A fitted model's guesses for materials that may not exist (not simulated directly):

Ca4N2BrF (Pm); ML-HSE06; estimated VBM–CBM gap: 3.0 eV